ML-r2SCAN+rVV10 gives MoTe2 monolayer contacted by Nb (100) an unrelaxed interfacial cleavage energy of 1.92 J/m^2.
ML-r²SCAN predicts that Y2Rh3Hf in R-3m has a bulk modulus B of 140 GPa.